Estimates, from a fitted model

Table. ML-estimated E_g [electron-volts].
Ca1.94Sr0.06As2O7, 5.0
Rb2NaBiBr5.83I0.17, 2.5
NdS2Se0.5O0.5, 1.9
RbGeAsS4O, 2.8
ordered MnSn0.5Ge0.5As2, 0.64
KSbAs2S6, 2.1
Bi2Te0.8S1.2Se, 0.34
C2.85Cd0.15H15B9S, 5.1